Surrogate-model predictions

Within ML-HSE06, the C–Nb complex (C_i–Nb_Hf) in baddeleyite-type hafnium oxide is found to have an Eb for (Nb_Hf-C_i)³⁺ formed from Nb_Hf¹⁺ + C_i²⁺ (positive if bound) of 0.06 eV.

The Si–La complex (Si_Ga–La_Ga) in wurtzite gallium nitride was studied in estimated HSE06, where its Eb for (La_Ga-Si_Ga)¹⁺ formed from La_Ga⁰ + Si_Ga¹⁺ (positive if bound) equals 0.21 eV.